All values below are estimates from a machine-learned model of what the named method would give, not calculations or measurements. Some random noise has been added.

With ML-estimated HSE06, the incremental interstitial binding energy for the Mg4V complex in Ge after capturing an extra F atom between lattice sites (remark: all defects neutral) is 4.6 eV.
The relaxed work of adhesion that ML-estimated r2SCAN+rVV10 assigns to an overlayer of CoAl(110) on TiO2(101) (rutile structure) with 0.61 ML of Si at the buried interface (remark: this method failed a lab check: a work of adhesion's change between two substrates) is about 1.5 J/m2.
For the Mo interstitial sitting between the Au3Zn film and the Si(111) surface (remark: an idealized interface), we find the ML-estimated r2SCAN bulk-to-interface transfer energy (dopant energy at the best interface site minus that in the semiconductor) to be -1.3 eV.
As for a defect pair in silicon with Cl occupying one Si site next to an interstitial C atom, the binding energy (energy released when two neutral defects form a neutral pair) with ML-estimated HSE06 comes out at 2.2 eV.
ML-estimated HSE06 | the first-neighbour pair formed by an adsorbed Al atom and Ni at a site normally held by Mo in monolayer MoSe2 | neutral complex binding energy | about 3.1 eV
Using ML-estimated HSE06, we find that the neutral-state binding energy for ZnS containing the V_S defect and the Ru-on-Zn substitution as nearest neighbours is about 1.4 eV.
The short answer is that the ML-estimated HSE06 defect binding energy (pair and separate parts all uncharged, positive means bound) for the first-neighbour pair formed by a substitutional C atom and a substitutional Fe atom in Si (Fd-3m) is 1.0 eV.
Here the segregation energy per atom (most stable interface position minus a position inside the semiconductor) for a single Sb atom replacing Si located at the Si(110)/Ti3Cu4 (relaxed from COD 1525233) boundary (remark: an idealized interface) is given by ML-estimated r2SCAN as -1.6 eV.
What does ML-estimated HSE06 give for the neutral-pair binding energy of Ti on the B sublattice paired with Li at an interstitial site at nearest-neighbour distance in cubic BN? 1.3 eV.
At the ML-estimated HSE06 level, the incremental interstitial binding energy for the Ag_i defect added to a single C4V defect in germanium (remark: all defects neutral) is about 3.99 eV.
